Ti5Be2VGa6Ni in P4mm / ML-DFT-r2SCAN / bulk modulus B 131 GPa
MgTeO3·6H2O in R3 / ML-DFT-r2SCAN / electron DOS effective mass 3.4 m_0